Output of a DFT surrogate for possibly hypothetical materials (not calculations)

Calculations on the (100) surface of IrSbSe (space group P213) (from the bulk band edges) with ML-r²SCAN yield an ionization potential (IP) of 5.5 eV.
With ML-r2SCAN+U, we obtain for a (010) slab of triclinic Zn3V4(SbO4)6 (space group P-1, #2) (from the bulk band edges) an ionization potential (IP) of 5.9 eV.
Calculations on the (010) surface of GaOCl (space group Pca21) (from the bulk band edges) with ML-HSE06 yield an ionization potential (IP) of 8.9 eV.
Calculations on a (010) slab of orthorhombic Cs3SbO4 (space group Pmmn, #59) (from the bulk band edges) with ML-HSE06 yield an ionization potential (IP) of 4.6 eV.
With ML-r²SCAN, we obtain for a (001) slab of orthorhombic CaCO3 (space group Pnma, #62) (from the bulk band edges) an ionization potential (IP) of 5.9 eV.
Calculations on a (001) slab of orthorhombic SnCl2 (space group Pnma, #62) (from the bulk band edges) with ML-r2SCAN+rVV10 yield an ionization potential (IP) of 6.5 eV.
With ML-r2SCAN+U, we obtain for a (110) slab of tetragonal MgMn2F6 (space group P42/mnm, #136) (from the bulk band edges) an ionization potential (IP) of 7.2 eV.
Calculations on a (100) slab of orthorhombic Bi2Co2Al2O9 (space group Pbam, #55) (from the bulk band edges) with ML-r²SCAN yield an ionization potential (IP) of 4.5 eV.
Calculations on the (001) surface of Rb2TcI4Cl2 (space group C2/m) (from the bulk band edges) with ML-HSE06 yield an ionization potential (IP) of 6.2 eV.
Calculations on a (0001) slab of rhombohedral Ba2SrSO6 (space group R-3, #148) (from the bulk band edges) with ML-HSE06 yield an ionization potential (IP) of 3.7 eV.
Calculations on a (010) slab of monoclinic Rb9Si6Sb6Mo2Cl9 (space group Cc, #9) (from the bulk band edges) with ML-r2SCAN+rVV10 yield an ionization potential (IP) of 3.5 eV.
With ML-r2SCAN+rVV10, we obtain for a (100) slab of tetragonal CdZnSnTe4 (space group I-4, #82) (from the bulk band edges) an ionization potential (IP) of 5.5 eV.
Calculations on a (100) slab of tetragonal Na9Sc3Al2B8S6O42 (space group P-4, #81) (from the bulk band edges) with ML-HSE06 yield an ionization potential (IP) of 7.8 eV.
Calculations on a (102) slab of tetragonal AgBiSe2 (space group I-42d, #122) (from the bulk band edges) with ML-r²SCAN yield an ionization potential (IP) of 5.1 eV.
With ML-HSE06, we obtain for a (110) slab of tetragonal Ba2US6 (space group P42/nmc, #137) (from the bulk band edges) an ionization potential (IP) of 5.1 eV.
With ML-HSE06, we obtain for a (10-10) slab of hexagonal O2Se (space group P63mc, #186) (from the bulk band edges) an ionization potential (IP) of 8.0 eV.